Values estimated by a neural network for possibly hypothetical materials:

Ba$_{2}$Li$_{5}$LuO$_{10}$Si$_{2}$ [Pnma]
functional: ML-r2SCAN
highest LO phonon frequency at Γ: 974 cm⁻¹

zinc indium telluride [P4/nbm]
functional: ML-r2SCAN+rVV10
highest LO phonon frequency at Γ: 200 cm⁻¹

CeTe$_{2}$Tl [R$\bar{3}$m]
functional: ML-r2SCAN+rVV10
highest LO phonon frequency at Γ: 151 cm⁻¹

Br$_{9}$In$_{2}$Rb$_{3}$ [P6$_{3}$/mmc]
functional: ML-r2SCAN+rVV10
highest LO phonon frequency at Γ: 231 cm⁻¹